Values estimated by a neural network for real and hypothetical materials (not simulated directly).

ML-r2SCAN+rVV10 with HSE06 band edges predicts that the NiB(110)/Cu2GeS3(010) interface (remark: this method failed a lab check) has a Schottky barrier height for electrons of 0.56 eV.

ML-r2SCAN+rVV10 with HSE06 band edges predicts that the HfN(100)/NaYS2(10-14) interface, fit 2 (remark: this method failed a lab check) has a Schottky barrier height for electrons of 0.17 eV.

ML-r2SCAN+rVV10 with HSE06 band edges gives I4/mmm NbPd3(001) on R-3c AlF3(10-11) (remark: this method failed a lab check) a Schottky barrier height for electrons of 3.33 eV.

ML-r2SCAN+rVV10 with HSE06 band edges predicts that the NiB(110)/tetragonal GeO2(100) interface (remark: this method failed a lab check) has a Schottky barrier height for electrons of -0.01 eV.